A fitted model's guesses for real and hypothetical materials (not calculations).

[ML-r²SCAN+U] Ni2FeRhO6 (space group R3): F_vib including zero-point energy at 50 K = 67.8 meV/atom
[ML-DFT (r2SCAN)] Ta2ZrIn (space group P4/mmm): reflectivity at the dip = 49.1 %
[ML-DFT (r2SCAN)] tetragonal Ta5P4Ge4 (space group I4/m, #87): ρλ product along the best axis = 21.8 ×10⁻¹⁶ Ω m²
[ML-r²SCAN+U] rhombohedral TlCr3(AsO3)4 (space group R32, #155): in-plane (ab) hole effective mass = 5.3 m_0